Approximate values from a learned model (not calculations):

According to ML-r2SCAN+rVV10, Ba2HgCaSe4 in P2/m (at 300 K) has a phonon thermal conductivity κ<sub>ph</sub> in grains of size 100 nm of 0.75 W/mK.

At the ML-DFT (r2SCAN) level, LaAlGe<sub>3</sub>O<sub>9</sub> in R-3 (at 300 K) shows a phonon thermal conductivity κ<sub>ph</sub> in grains of size 100 nm of 4.4 W/mK.

At the ML-DFT (r2SCAN) level, Sr2Ti2O7 in Imma (at 300 K) shows a phonon thermal conductivity κ<sub>ph</sub> in grains of size 100 nm of 2.01 W/mK.

At the ML-r2SCAN+rVV10 level, Ag2SnGeTe4 in Pbcn (at 300 K) shows a phonon thermal conductivity κ<sub>ph</sub> in grains of size 100 nm of 0.404 W/mK.

At the ML-r2SCAN+rVV10 level, SnSeS in C2/m (at 300 K) shows a phonon thermal conductivity κ<sub>ph</sub> in grains of size 100 nm of 5.1 W/mK.

According to ML-r2SCAN+rVV10, Ag<sub>2</sub>MgSnS<sub>4</sub> in I-42m (at 300 K) has a phonon thermal conductivity κ<sub>ph</sub> in grains of size 100 nm of 0.83 W/mK.

According to ML-r2SCAN+U, CuFePO6 in P42nm (at 300 K) has a phonon thermal conductivity κ<sub>ph</sub> in grains of size 100 nm of 5.0 W/mK.

According to ML-r2SCAN+rVV10, Sc2Se2S in Immm (at 300 K) has a phonon thermal conductivity κ<sub>ph</sub> in grains of size 100 nm of 5.6 W/mK.